Values estimated by a neural network for known or invented materials

cubic K$_{2}$SiF$_{6}$(111) on monoclinic Nb$_{2}$Se(001)
functional: ML-r2SCAN+rVV10
minimum interfacial distance: 2.7 Å

trigonal Pr$_{2}$O$_{3}$(0001) on pyrochlore Ca$_{2}$Nb$_{2}$O$_{7}$(110)
functional: ML-r2SCAN+rVV10
minimum interfacial distance: 1.9 Å